Compound	Symmetry	Case	Method	Remark	Result
ZnInAl2AsSe4	P1	P on Se's site	an ML model of the study of a defect (r2SCAN+rVV10, against HSE06's band edges, with one trapped carrier's self-interaction removed)	further charges may be stable	defect's formation energy in mid-gap, under the growth that favours it 0.81 eV
Al3BiTe3	R-3m	Bi antisite on the Al site, in the growth that favours it most	ML-r2SCAN+rVV10 with HSE06 band edges	further charges may be stable	formation energy with Fermi level in mid gap 1.24 eV
ordered Ga0.5Al0.5Sb	P-4m2, No. 115	Al-on-Ga antisite defect (Al_Ga), in the growth limit that most favours this defect	ML-r2SCAN+rVV10 with HSE06 band edges	further charges may be stable	formation energy with Fermi level in mid gap 0.00 eV
MgAl2Te2S2	C2, No. 5	substitutional Be impurity at the Al site (Be_Al)	an ML model of the study of a defect (r2SCAN+rVV10, against HSE06's band edges, with one trapped carrier's self-interaction removed)	further charges may be stable	defect's formation energy in mid-gap, under the growth that favours it 0.67 eV
BaZnSnSe4	Ama2, No. 40	Sn-on-Ba antisite defect (Sn_Ba), in the growth limit that most favours this defect	ML-r2SCAN+rVV10 with HSE06 band edges	further charges may be stable	formation energy with Fermi level in mid gap 0.53 eV
Ag2BeSnSe4	I-4, No. 82	substitutional Al impurity at the Be site (Al_Be), in the growth limit that most favours this defect	ML-r2SCAN+rVV10 with HSE06 band edges	further charges may be stable	formation energy with Fermi level in mid gap 0.25 eV
CaFe2O4-type SrSc2O4	-	Sr interstitial (Sr_i), in the growth limit that most favours this defect	ML-r2SCAN with HSE06 band edges	further charges may be stable	formation energy with Fermi level in mid gap 5.41 eV
Ba3Tb4O9	P2_1, No. 4	O vacancy (V_O), in the growth limit that most favours this defect	ML-r2SCAN with HSE06 band edges	further charges may be stable	formation energy with Fermi level in mid gap -1.43 eV
Mg2HgSe3	Cc, No. 9	substitutional Sc impurity at the Mg site (Sc_Mg), in the growth limit that most favours this defect	ML-r2SCAN+rVV10 with HSE06 band edges	further charges may be stable	formation energy with Fermi level in mid gap 0.40 eV
BiRhSe	P2_13, No. 198	H in an interstitial position (H_i), in the growth limit that most favours this defect	ML-r2SCAN with HSE06 band edges	further charges may be stable	formation energy with Fermi level in mid gap 1.16 eV
ScNbO4	P2/c, No. 13	substitutional W impurity at the Nb site (W_Nb)	an ML model of the study of a defect (r2SCAN, against HSE06's band edges)	further charges may be stable	defect's formation energy in mid-gap, under the growth that favours it -1.52 eV
NaAlGeSiN4	I-4, No. 82	Na vacancy (V_Na)	an ML model of the study of a defect (r2SCAN, against HSE06's band edges, with one trapped carrier's self-interaction removed)	further charges may be stable	defect's formation energy in mid-gap, under the growth that favours it 1.26 eV
Mg2ZnO3	P-3m1, No. 164	Ni in an interstitial position (Ni_i)	an ML model of the study of a defect (r2SCAN, against HSE06's band edges)	further charges may be stable	defect's formation energy in mid-gap, under the growth that favours it 4.13 eV
Mg3Te4	R-3m, No. 166	substitutional Li impurity at the Mg site (Li_Mg), in the growth limit that most favours this defect	ML-r2SCAN with HSE06 band edges	further charges may be stable	formation energy with Fermi level in mid gap 0.12 eV
PaTa4TlAs4S17	P3, No. 143	S vacancy (V_S), in the growth limit that most favours this defect	ML-r2SCAN+rVV10 with HSE06 band edges	further charges may be stable	formation energy with Fermi level in mid gap 1.05 eV
Cd2ZnTe3	Cc	Fe on Cd's site	an ML model of the study of a defect (r2SCAN+rVV10, against HSE06's band edges)	further charges may be stable	defect's formation energy in mid-gap, under the growth that favours it 0.43 eV
AlRhO3	R3m, No. 160	substitutional Ir impurity at the Al site (Ir_Al), in the growth limit that most favours this defect	ML-r2SCAN with HSE06 band edges	further charges may be stable	formation energy with Fermi level in mid gap 1.23 eV
Cu2CdGeTe2Se2	C2, No. 5	substitutional In impurity at the Cd site (In_Cd), in the growth limit that most favours this defect	ML-r2SCAN+rVV10 with HSE06 band edges	further charges may be stable	formation energy with Fermi level in mid gap 0.35 eV
Zn2As2O7	C2/c	Cu on Zn's site, in the growth that favours it most	ML-r2SCAN with HSE06 band edges	further charges may be stable	formation energy with Fermi level in mid gap 0.31 eV
BaGeTi3O9	P-6c2, No. 188	substitutional Sn impurity at the Ti site (Sn_Ti), in the growth limit that most favours this defect	ML-r2SCAN with HSE06 band edges	further charges may be stable	formation energy with Fermi level in mid gap 0.34 eV
Ga2GeSe	I-42d, No. 122	substitutional F impurity at the Se site (F_Se), in the growth limit that most favours this defect	ML-r2SCAN with HSE06 band edges	further charges may be stable	formation energy with Fermi level in mid gap 1.74 eV
ordered Ga0.25Al1.75O3	R-3, No. 148	H in an interstitial position (H_i)	an ML model of the study of a defect (r2SCAN, against HSE06's band edges)	further charges may be stable	defect's formation energy in mid-gap, under the growth that favours it 2.02 eV
La4Ti3O12	P1, No. 1	Ti interstitial (Ti_i), in the growth limit that most favours this defect	ML-r2SCAN with HSE06 band edges	further charges may be stable	formation energy with Fermi level in mid gap -2.64 eV
ordered CdSe0.25S0.75	Pmn2_1, No. 31	Pd in an interstitial position (Pd_i)	an ML model of the study of a defect (r2SCAN, against HSE06's band edges)	further charges may be stable	defect's formation energy in mid-gap, under the growth that favours it 1.60 eV